Crystal	Space group	Method	Estimated band gap [eV]
Ce2Ni5Ag2	R-3m, rhombohedral	ML-DFT-r2SCAN	0.00